Compound  Space group  Theory  Formation energy [eV/atom]
La<sub>6</sub>Al<sub>4</sub>S<sub>15</sub>  P-43m  ML-r²SCAN+D4  -2.04
Zr<sub>4</sub>Cu<sub>3</sub>W  I4/mmm  ML-r2SCAN  -0.06
Li<sub>7</sub>Mn<sub>5</sub>O<sub>12</sub>  P-1  ML-r²SCAN+U+rVV10  -2.16
Cu<sub>2</sub>Mo<sub>2</sub>W<sub>3</sub>S<sub>11</sub>  P1  ML-r²SCAN+rVV10  -0.83